1. Rb$_3$RhAs$_6$Se$_{12}$ (space group P$\bar{3}$), (0001) surface plane: ML-DFT-r2SCAN surface energy 0.1 J m⁻²